Predictions of a model fitted to DFT (not calculations).

Compound	Theory	Valence band lineup (LaSeF measured from RuSb2) [eV]
LaSeF (10-10) (P63/mmc) deposited on RuSb2 (010) (Pnnm)	ML-r2SCAN+rVV10 with HSE06 band edges	-0.77